Every entry in this file is a machine-learned estimate of what the listed functional would return, not a calculated or measured result. Some random noise has been added.

In ML-HSE06, the neutral-pair binding energy associated with the Pt_i defect as a nearest neighbour of Zr on the Ge sublattice in germanium is 2.5 eV.
The ML-HSE06 result for the binding energy of the added interstitial of the complex formed when the Mn_i defect joins the Ga2V cluster in silicon (remark: all defects neutral) is 2.5 eV.
With exchange and correlation described by ML-HSE06, the neutral binding energy (referenced to the two isolated neutral defects, positive if pairing is favoured) for a single Cd atom replacing Si and substitutional Pd on the Si site on neighbouring sites in Si (Fd-3m) is about 1.1 eV.
With exchange and correlation described by ML-HSE06, the attachment energy (one extra neutral interstitial joining a neutral cluster, positive if bound) for interstitial Na bound to a single InV defect in Si is 2.25 eV.
Method: ML-HSE06; property: complex binding energy (sum of the two neutral formation energies minus that of the neutral pair); structure: one S atom in place of a host Ge atom in the first coordination shell of a substitutional Nb atom in Ge; value: about 1.5 eV.
Result for an extra F atom between lattice sites paired with Ni substituting for Ge at nearest-neighbour distance in SiGe, ordered as zinc blende (the real alloy is random), ML-HSE06 level, complex binding energy (sum of the two neutral formation energies minus that of the neutral pair): about 0.4 eV.
The entry for a complex of the Li-on-Ge substitution and a single S interstitial at nearest-neighbour separation in Ge records the ML-HSE06 pair stabilization energy (energy saved by combining two neutral defects into a neutral complex) as 2.4 eV.
Applied to one Ti atom in an interstitial position added to the P3V complex in Si (Fd-3m), ML-HSE06 gives the interstitial trapping energy (energy before capture minus energy after, neutral charge states throughout) as about 2.79 eV.
Next is an interstitial H atom added to a vacancy with three Sb on neighbouring lattice sites in Si (Fd-3m), where ML-HSE06 puts the capture energy (drop in energy on adding one neutral interstitial to the neutral cluster) at about 2.66 eV.
The ML-HSE06 value of the defect-pair binding energy (all species neutral, positive for attraction) for the Na-on-Si substitution directly beside the Zr_Ge substitutional defect in SiGe, ordered as zinc blende (the real alloy is random) is 2.6 eV.
Estimated neutral binding energy (referenced to the two isolated neutral defects, positive if pairing is favoured) for a defect pair in Si (Fd-3m) with an interstitial C atom next to Zn at a site normally held by Si (ML-HSE06): 2.2 eV.
The ML-HSE06 prediction for the defect-pair binding energy (all species neutral, positive for attraction) of the nearest-neighbour pair of La on the Si sublattice and interstitial O in SiGe, ordered as zinc blende (the real alloy is random) is 1.8 eV.
